Within ML-r²SCAN+rVV10 with HSE06 band edges, TiSi₂ (021) [Cmcm] deposited on monoclinic NiPS₃ (001) (remark: this method failed a lab check) is found to have an electron barrier height of 1.07 eV.